Estimates for ideal, clean interfaces

1. Cu3NbSe4(110)/Si(110) junction: ML-estimated r2SCAN+rVV10 work of separation 1.15 J m-2